Estimated by a model fitted to DFT

{"compound": "fluorite CaF2", "system": "Sn_Ca–V_Ca pair in the -2 charge state", "method": "surrogate HSE06", "migration enthalpy [eV]": 1.95}
{"compound": "GaP", "system": "interstitial Zr atom with charge +1, zinc-blende", "method": "ML-r2SCAN", "activation energy for migration [eV]": 1.9}